Neither calculated nor measured, every value below is a machine-learned model's estimate of what the named method would find. Some random noise has been added.

Entry for the interface between Ca(111) and N-terminated Ta2N(11-21) containing 1.4e15 B atoms per square centimetre (remark: not checked against measurements): ML-estimated DFT (r2SCAN) impurity-modified work of separation = 1.7 J/m².
Entry for an interface between La (fcc) and Si(100) containing one Te atom in place of a host Si atom (remark: an idealized interface): ML-estimated DFT (r2SCAN) segregation energy per atom (most stable interface position minus a position inside the semiconductor) = -3.3 eV.
The entry for the W(110)/α-cristobalite-structured SiO2(101) stack with 4.9 atoms of S per square nanometre between the layers (remark: this method failed a lab check: a work of adhesion's change between two substrates) records the ML-estimated r2SCAN+rVV10 relaxed film-substrate work of separation as about 0.4 J/m².
If you need the complex binding energy (sum of the two neutral formation energies minus that of the neutral pair) for a defect pair in MoTe2 monolayer with an empty Te lattice site next to an extra Mn atom on the monolayer, ML-estimated hybrid DFT (HSE06) gives 0.9 eV.
For the (Na_{Zn}–Zr_{i}) defect complex in OZn, the Eb for neutral pair from neutral constituents (energy cost of separating the pair) expected from ML-estimated hybrid DFT (HSE06) is about 3.3 eV.
Applied to one Sn atom in place of a host Si atom at the buried interface of ErS (relaxed from COD 1527342)-covered Si(111) (remark: an idealized interface), ML-estimated DFT (r2SCAN) gives the dopant segregation energy (positive if the dopant prefers the semiconductor interior to every interface site) as -0.64 eV.
ML-estimated DFT (r2SCAN) interface segregation energy (lowest-energy interface site minus semiconductor bulk site) for P substituting for Si where Sc2Pt meets Si(110) (remark: an idealized interface): -1.2 eV.
We report the ML-estimated hybrid DFT (HSE06) association energy for neutral pair from neutral constituents (energy cost of separating the pair) for the Ni–Sr complex (Ni<sub>Ge</sub>–Sr<sub>Ge</sub>) in zinc blende Si<sub>0.5</sub>Ge<sub>0.5</sub> (alloy with ordered site occupancy) as 1.5 eV.
The ML-estimated r2SCAN+rVV10 functional places the relaxed adhesion energy (work per area to split the interface, minimized over which surface keeps the impurity) for CoAl(110) bonded to baddeleyite-structured ZrO2(-111) with C at an areal density of 3.8 nm^-2 in between (remark: this method failed a lab check: a work of adhesion's change between two substrates) at 1.0 J/m².
Note that the ML-estimated hybrid DFT (HSE06) pair binding energy for neutral pair from neutral constituents (> 0 is attractive) for a Pt_Si-Ag_Ge pair in zinc-blende SiGe (ordered mixed crystal) is 0.52 eV.
In this work, the relaxed film-substrate work of separation for CuZn(110) on rock salt-structured TaN(001) with 10.4 atoms of Cl per square nanometre between them (remark: this method has passed no lab check, and failed one on pairs that react) at the ML-estimated r2SCAN+rVV10 level is about 0.88 J/m².
When interstitial H next to interstitial Pd in diamond-cubic Ge (Fd-3m) is treated with ML-estimated hybrid DFT (HSE06), the binding energy (positive if they attract) (between neutral defects) is 0.91 eV.
In ML-estimated hybrid DFT (HSE06), the binding energy (positive = bound) for neutral pair from neutral constituents associated with Pt on Ge's site next to interstitial Na in zinc-blende SiGe (F-43m, an ordered alloy) is 1.39 eV.
Checked the ML-estimated hybrid DFT (HSE06) pair binding energy for neutral defects (energy released on pairing) for the Nb_i–As_N complex in wurtzite aluminum nitride and got 1.6 eV.
The ML-estimated hybrid DFT (HSE06) pairing energy (positive = bound) for neutral pair from neutral constituents for Cr on Si's site next to Ni on Si's site in diamond cubic Si (Fd-3m) is 0.6 eV.
